# ML estimates (not first-principles results)

Crystal & Space group & Method & ν$_{d}$ \\
\hline
Cl$_{10}$H$_{20}$At$_{8}$S$_{4}$ & P2$_{1}$/m & ML-r2SCAN+rVV10 shifted to the HSE06 gap & 6.8 \\
C$_{16}$H$_{12}$O$_{2}$W$_{2}$ & P2$_{1}$/c & ML-r2SCAN+rVV10 shifted to the HSE06 gap & 11.3 \\
RbH$_{2}$Cl$_{3}$ & C2/c & ML-r2SCAN shifted to the HSE06 gap & 50.5 \\
Y$_{6}$Si$_{2}$Te$_{3}$O$_{10}$ & P1 & ML-r2SCAN+rVV10 shifted to the HSE06 gap & 10.0 \\
Tm2CuBi4O10 (thulium copper bismuth oxide) & P21/c & ML-r2SCAN shifted to the HSE06 gap & 23.8 \\
Y2Hf2O5S2 & I4/mmm & ML-r2SCAN shifted to the HSE06 gap & 25.9 \\
C$_{13}$H$_{16}$AgClAs$_{2}$ & P$\bar{1}$ & ML-r2SCAN+rVV10 shifted to the HSE06 gap & 24.6 \\
Cs$_{2}$SiSe$_{2}$S & C2/m & ML-r2SCAN+rVV10 shifted to the HSE06 gap & 20.4 \\